Approximate values from a learned model for real and hypothetical materials.

According to ML-r²SCAN, La2Y35Zn10Fe14 (P63mc) (remark: probably metallic, and in good metals electrons carry most of the heat) has a κ_min of 0.564 W/m-K. At the ML-r2SCAN+U level, monoclinic Cr2(O2)(P2O7) (C2/c) shows an energy advantage of parallel spin alignment over the best alternative arrangement of 7 meV per magnetic atom. According to ML-r2SCAN+U shifted to the HSE06 gap, cubic Ba6HfO8 (Fm-3m) has a constringence of 30.6. At the ML-r2SCAN+rVV10 with HSE06 band edges level, CdTe(110) (F-43m) deposited on OsSi(110) (P2_13) shows a conduction band discontinuity ΔEc (positive if higher in CdTe) of -0.60 eV. According to ML-r2SCAN+rVV10, monoclinic C18H8F6N2 (P2_1/c) has a stiffness coefficient c66 of 4.2 GPa. According to ML-r2SCAN shifted to the HSE06 gap, tetragonal BaGeBr2F2 (P4mm) has a constringence of 17.0. At the ML-r²SCAN level, Ni9AlAs2 (P4/mmm) shows a total solar absorptance of an opaque surface of 34.9 %. According to ML-r²SCAN, orthorhombic AgRhSnS4 (Imma) has an electron density-of-states effective mass of 0.60 m_0.